Properties predicted by machine learning for materials that may not exist

When a neutral Zn vacancy in Zn2AlNbO6 [Fm-3m] (Zn-rich) is calculated with ML-r2SCAN, the defect formation enthalpy ΔH<sub>f</sub> is 5.5 eV.
We ran ML-r2SCAN+rVV10 with HSE06 band edges on 1L SnS/Tl(10-10) (remark: this method failed a lab check) and found that its Schottky barrier Φ<sub>n</sub> is 0.7 eV.
When the (010) surface of HfTa4B6 [Cmmm] is calculated with ML-r2SCAN, the work function Φ is 4.6 eV.
We ran ML-r2SCAN+rVV10 on CuPd(110) on B-ended ScB2(11−21) (aluminium diboride structure) (remark: this method failed a lab check) and found that its work of separation is 3.9 J/m².
We ran ML-r2SCAN on Ti<sub>5</sub>Si<sub>3</sub> [Cmmm, no. 65] and found that its G is 90 GPa.
When Rh(001) on SrF2(110) (fluorite structure) is calculated with ML-r2SCAN+rVV10 with HSE06 band edges, the Schottky barrier Φ<sub>n</sub> is 4.2 eV.
We ran ML-HSE06 on AgInHfS<sub>3</sub> [Cmme, no. 67] and found that its estimated band-gap energy is 1.0 eV.
When a native Ca interstitial in CaCuO<sub>2</sub> [P6<sub>3</sub>/mmc, no. 194] is calculated with ML-r2SCAN with HSE06 band edges (remark: further charges may be stable), the trap level E<sub>t</sub> − E<sub>v</sub> (+/0) is 2.0 eV.
When Na4Zr2Ge3O12 [R-3c] is calculated with ML-HSE06, the estimated band-gap energy is 5.6 eV.
When Laves phase RbBi<sub>2</sub> is calculated with ML-r2SCAN, the estimated band-gap energy is 0.0 eV.
When AgCd2AlSe4 [I-42m] is calculated with ML-r2SCAN, the bulk modulus B<sub>0</sub> is 55 GPa.
When Zn<sub>0.8</sub>Ti<sub>0.2</sub>O<sub>1.2</sub> deposited on SiGe<sub>3</sub> is calculated with ML-r2SCAN with hybrid band edges (remark: a learned potential made the glass; this method failed a lab check), the barrier height for electrons going from SiGe<sub>3</sub> to Zn<sub>0.8</sub>Ti<sub>0.2</sub>O<sub>1.2</sub> is 0.5 eV.
When the TiAl(001)/Cu<sub>2</sub>CdSiSe<sub>4</sub>(010) contact is calculated with ML-r2SCAN+rVV10 with HSE06 band edges (remark: this method failed a lab check), the Schottky barrier Φ<sub>n</sub> is 0.5 eV.
When a Hf<sub>3</sub>Te<sub>2</sub>(001)/ilmenite-type CaSnO<sub>3</sub>(01-12) junction is calculated with ML-r2SCAN+rVV10 (remark: this method failed a lab check), the work of separation is 0.4 J/m².
When the TiRu<sub>3</sub>Be<sub>8</sub> (11-20) surface [P3m1, no. 156] is calculated with ML-r2SCAN, the surface energy per unit area is 2.8 J/m².
We ran ML-r2SCAN with HSE06 band edges on VCoSi on top of InAlAs<sub>2</sub>(110) (remark: this method failed a lab check) and found that its Schottky barrier Φ<sub>n</sub> is 0.4 eV.